Estimates, from a fitted model

# ML-estimated bulk modulus [GPa]
Fe0.75Mn0.25Al2O4 206
SAs2 13.3
AlInO3 210
Bi2Se2.76Te0.24 41.1
SiMn3Rh 131
OsLi2O4 69
H2S0.2Se0.8 9.1
O0.97Cl0.03 (P6_3/mmc) 8.2
CsSr2Br5 16.7
BaFe0.18Ni1.82As2 67
Gd4Ge2S3O7 110
TaSmCu2O6 124
ClGe 11.7
BiNi2O6Sb 145
NdMnAsO0.97F0.03 74
Mg0.99Fe0.01SiO3 161
Sc2La2Ge3 72
Nb2TbC2 165
FeClS 29.7
Ta6Y 151
Cr3O 171
TiF0.75Pt0.25Ge 128
I2H 7.8
Cr0.91P0.09 174